At the ML model of the study of a defect (r2SCAN, against HSE06's band edges) level, interstitial H (H_{i}) in ZnBeTe2 (Pmc21, orthorhombic) (remark: further charges may be stable) shows a defect formation energy at mid-gap under the most favorable growth conditions of 1.42 eV.